# Values estimated by a neural network for known or invented materials

MnP4S7 in C2/m, #12
functional: ML-r2SCAN+rVV10 shifted to the HSE06 gap
direct optical absorption coefficient α at λ = 589 nm: 0.2 per μm